## Li9La2As5 (P63mc), interstitial As, in the growth that favours it most
ML-r²SCAN with HSE06 band edges results
remark: further charges may be stable
formation energy with Fermi level in mid gap: 1.83 eV